Estimates from a network trained on simulations for materials that may not exist.

ML-r²SCAN predicts that BaVPO6 (P312, trigonal) has a bulk/shear modulus ratio of 2.51. ML-r2SCAN+U predicts that VTe3O9 (Cc, monoclinic) has a bulk/shear modulus ratio of 1.44.